# Properties predicted by machine learning for materials that may not exist

With ML-r²SCAN+rVV10, we obtain for Ta$_{2}$Te$_{5}$ in P2$_{1}$/m, No. 11 an interband ε$_{2}$ at 1 eV of 16.

Calculations on AcZnNbO6 in P312 with ML-r²SCAN yield an electron effective mass in the ab plane of 2.8 mₑ.

Calculations on Mg$_{5}$Cu$_{3}$Pd$_{5}$Pt$_{2}$ in P$\bar{3}$m1, No. 164 with ML-r²SCAN yield an interband ε$_{2}$ at 1.25 eV of 27.

Calculations on Ra$_{2}$InTiS$_{5}$ in Cmc2$_{1}$, No. 36 (for T = 300 K) with ML-r²SCAN+rVV10 yield a thermal diffusivity α (lattice only) of 1.1 mm²/s.

Calculations on Sr$_{3}$Ni$_{4}$P$_{4}$O$_{2}$ in Cmcm, No. 63 with ML-r²SCAN yield an interband ε$_{2}$ at 1 eV of 15.

With ML-r²SCAN, we obtain for Mg$_{6}$Zn$_{2}$Fe$_{2}$Ni in C2/m, No. 12 a bulk resistivity times mean free path along the axis where the product is largest of 26 ×10⁻¹⁶ Ω m².

With ML-r²SCAN, we obtain for SrTi$_{3}$In$_{6}$Pd$_{11}$ in P4/mmm, No. 123 a −ε′/ε″ (633 nm) of 0.2.

Calculations on a neutral palladium-site vacancy (VPd) in C$_{8}$H$_{14}$Cl$_{2}$N$_{2}$O$_{2}$Pd in P$\bar{1}$, No. 2 (Pd-rich regime) with ML-r²SCAN+rVV10 yield an unrelaxed formation energy E$_{f}$ of 4.3 eV.

With ML-r²SCAN, we obtain for KNa2InF6 in I-42m a hole effective mass in the ab plane of 12 mₑ.

Calculations on a neutral oxygen-site vacancy (VO) in Sc$_{7}$Ga(AsO$_{4}$)$_{8}$ in C2/m, No. 12 with ML-r²SCAN yield a total magnetic moment change ΔM upon vacancy formation of 0.00 μB.

With ML-HSE, we obtain for tungsten replacing beryllium (WBe) in Be$_{2}$GeO$_{4}$ in Pnma, No. 62 (remark: further charges may be stable) a trap depth E$_{c}$ − E$_{t}$ (+1/0) of 1.8 eV.

With ML-r²SCAN with HSE06 band edges, we obtain for an oxygen-site vacancy (VO) in Sr$_{2}$InMoO$_{5}$N in Cmc2$_{1}$, No. 36 (in the growth limit that most favours this defect) (remark: further charges may be stable) a defect formation energy ΔH$_{D}$,q (q = -1, E$_{F}$ = E$_{V}$) of 5.6 eV.

With ML-r²SCAN, we obtain for Lu$_{2}$CdS$_{4}$ in Fd$\bar{3}$m, No. 227 a vibrational Helmholtz free energy at 298 K of -20 meV per atom.

With ML-r²SCAN+U and HSE06, we obtain for Cr7P2Cl2O16 in C2 a wavenumber ν̃ of the most intense IR line of 988 cm⁻¹.

Calculations on ZrPd$_{2}$Sb in P4/mmm, No. 123 with ML-r²SCAN yield a DOS at E$_{F}$ with SOC of 0.41 per eV per atom.

With ML-r²SCAN, we obtain for Ca$_{2}$Fe$_{6}$Ti$_{3}$ in R$\bar{3}$c, No. 167 a position of the reflectivity dip of 471 nm.

With ML-r²SCAN+U, we obtain for ScWF$_{5}$ in P2$_{1}$/c, No. 14 an elastic constant C$_{12}$ of 25 GPa.

Calculations on C$_{16}$H$_{14}$N$_{2}$S$_{3}$ in P$\bar{1}$, No. 2 with ML-r²SCAN+rVV10 yield a K/G of 2.3.

Calculations on RbScSiSe$_{4}$ in C2/c, No. 15 with ML-r²SCAN yield a volume per atom of 29 A^3/atom.

With ML-r²SCAN, we obtain for Mg5RhAl6 in Cmmm an interband ε$_{2}$ at 1.25 eV of 41.

With ML-r²SCAN+U, we obtain for GaMo$_{2}$(BO$_{3}$)$_{3}$ in P321, No. 150 a predicted smallest direct gap of 3.8 eV.

With ML-r²SCAN, we obtain for Zr$_{2}$Pt$_{3}$Al$_{5}$ in Cmc2$_{1}$, No. 36 a N(E$_{F}$) of 0.38 per eV per atom.

With ML-r²SCAN, we obtain for Mg6NiCu in Amm2 an interband ε$_{2}$ at 5 eV of 1.8.

With ML-r²SCAN, we obtain for Sr2AmSbO6 in P21/c a polaron binding energy for electrons of 168 meV.